Machine-learning estimates, not calculations

ML-estimated HSE run on 4H-silicon carbide, Al_Si–N_i pair (remark: shallow levels aren't counted) finished: charge-state transition level (2-/-) under the CBM = 0.49 eV
surrogate HSE run on wurtzite ZnO [P63mc], Fe on Zn's site next to interstitial Li finished: binding energy of the complex for Fermi level at the valence band maximum (> 0 is attractive) = -0.62 eV
estimated HSE run on c-silicon, Te_Si–Co_i pair (remark: shallow levels aren't counted) finished: charge-state transition level (0/+) referenced to the VBM = 1.1 eV
ML-estimated HSE run on wurtzite gallium nitride [P63mc], Mo_Ga–Li_i pair (remark: shallow levels aren't counted) finished: charge-state transition level (0/+) referenced to the VBM = 3.03 eV
surrogate HSE run on Si2N2O [Cmc21], Ge on Si's site next to Hf on Si's site finished: binding energy of the complex for Ge_Si²⁻ + Hf_Si⁰ ⇌ (Ge_Si-Hf_Si)²⁻ (> 0 is attractive) = 0.7 eV
estimated HSE run on bixbyite In2O3 [Ia-3], S on O's site next to interstitial Co finished: binding energy of the complex for S_O⁴⁺ + Co_i³⁺ ⇌ (S_O-Co_i)⁷⁺ (> 0 is attractive) = -2.85 eV
ML-HSE run on baddeleyite (zirconium dioxide), V_Zr–Mn_i pair (remark: shallow levels aren't counted) finished: charge-state transition level (3-/2-) referenced to the VBM = 3.91 eV
ML-HSE run on sapphire (aluminum oxide), Ga_Al–S_O pair finished: binding energy of the complex for Ga_Al⁰ + S_O²⁺ ⇌ (Ga_Al-S_O)²⁺ (> 0 is attractive) = 0.29 eV
surrogate HSE run on ordered Hf0.5Zr0.5O2 [Pc], Lu_Hf–Ti_Hf pair, an ordered alloy (remark: shallow levels aren't counted) finished: charge-state transition level (0/+) referenced to the VBM = 0.6 eV
ML-estimated HSE run on m-hafnia, N_O–Fe_i pair finished: binding energy of the complex for neutral defects (> 0 is attractive) = 2.65 eV
ML-estimated HSE run on hafnium silicate [I41/amd], Cl_i–Ni_i pair finished: binding energy of the complex for Cl_i⁰ + Ni_i⁺ ⇌ (Cl_i-Ni_i)⁺ (> 0 is attractive) = 0.9 eV
ML-HSE run on alpha-quartz silica [P3221], F_O–Li_i pair finished: binding energy of the complex for Fermi level in the middle of the gap (> 0 is attractive) = -0.82 eV
ML-estimated HSE run on rutile germania, C_O–I_O pair finished: binding energy of the complex for Fermi level at the conduction band minimum (> 0 is attractive) = 1.67 eV
ML-HSE run on beta-Ga2O3 [C2/m], Se on O's site next to Y on Ga's site (remark: shallow levels aren't counted) finished: charge-state transition level (0/2+) under the CBM = 2.62 eV
ML-predicted HSE run on cuprite (copper(I) oxide), Zr_Cu–Be_i pair finished: binding energy of the complex for Zr_Cu⁺ + Be_i⁺ ⇌ (Zr_Cu-Be_i)²⁺ (> 0 is attractive) = -0.35 eV
surrogate HSE run on rutile tin dioxide, Al_Sn–Ca_Sn pair finished: binding energy of the complex for Fermi level at the valence band maximum (> 0 is attractive) = 0.89 eV